Throughout this document, values are a machine-learned model's estimates of what the named functional would produce, not calculations or measurements. Some random noise has been added.

In this work, the work of separation (relaxed separated slabs minus the joined interface, per unit area, with the impurity on its preferred side) for Ni(001) in contact with β-gallia-structured Ga₂O₃(010) across an interface containing 3/4 ML of N (remark: this method failed a lab check: a work of adhesion's change between two substrates) at the ML-predicted r2SCAN+rVV10 level is 0.6 J/m^2.
The table lists the ML-predicted r2SCAN+rVV10 work of separation for the TiAl(101)/Ta₂C(011̄2) interface after the addition of 1.3e15 F atoms per square centimetre (remark: this method has passed no lab check, and failed one on pairs that react) as 1.4 J/m^2.
When NiAl(110) bonded to N-terminated ε-TaN-structured TaN(112̄1) with O at 14.3 atoms per nm² in between (remark: not checked against measurements) is treated with ML-predicted r²SCAN, the interfacial work of separation (both surfaces relaxed, impurity retained by the one that binds it more strongly) is 2.14 J/m^2.
Here the relaxed interfacial work of separation for a layer of Ni(111) on a substrate of corundum-structured Ga₂O₃(0001) with 1/4 ML of P sandwiched between them (remark: not checked against measurements) is given by ML-predicted r²SCAN as 0.91 J/m^2.
ML-predicted r²SCAN puts the relaxed work of adhesion for a film of In(101) on NbSi₂(0001) with an amount of N equivalent to 1.11 ML at the interface (remark: not checked against measurements) at 0.48 J/m^2.
Property: film-substrate work of separation (including relaxation, with the impurity remaining on the surface where it is more stable); system: Cu(001)/WC-terminated W₂C(110) with 12.5 atoms of P per square nanometre between film and substrate (remark: not checked against measurements); ML-predicted r²SCAN value: 1.5 J/m^2.
For reference, the ML-predicted r2SCAN+rVV10 impurity-modified work of separation for the Pd(111)-on-RuO₂(100) interface carrying B at 14.4 atoms per nm² (remark: this method has passed no lab check, and failed one on pairs that react) is 3.0 J/m^2.
Density functional theory with ML-predicted r²SCAN puts the relaxed work of adhesion for Ag(111) on baddeleyite-structured ZrO₂(111) with 6.1 atoms/nm² of C trapped beneath the film (remark: not checked against measurements) at about 0.2 J/m^2.
Next is the Ag(001)/SrO(001) junction incorporating 3/4 ML of C (remark: this method failed a lab check: a work of adhesion's change between two substrates), where ML-predicted r2SCAN+rVV10 puts the impurity-modified work of separation at 0.4 J/m^2.
With ML-predicted r2SCAN+rVV10, the relaxed separation energy per unit area for Au(111) on WB(112) with 6.1e14 B atoms per square centimetre between them (remark: this method has passed no lab check, and failed one on pairs that react) is about 2.69 J/m^2.
Based on ML-predicted r2SCAN+rVV10, the film-substrate work of separation (including relaxation, with the impurity remaining on the surface where it is more stable) for CuAu(101) in contact with TiSi(210) across an interface containing a sheet density of 5.5e14 Cl atoms per cm² (remark: this method has passed no lab check, and failed one on pairs that react) is estimated at 0.7 J/m^2.
